Surrogate-model predictions for materials that may not exist (not calculations).

MnRh3S4 in Cm; ML-r2SCAN; plasma frequency: 1.95 eV
nickel rhodium antimonide (Ni2RhSb) in P4/mmm; ML-r2SCAN; plasma frequency: 2.77 eV
La2LuNi4Pd3 intermetallic in P3m1; ML-r2SCAN; plasma frequency: 2.82 eV
BaAg2Sn intermetallic in R-3m; ML-r2SCAN; plasma frequency: 4.02 eV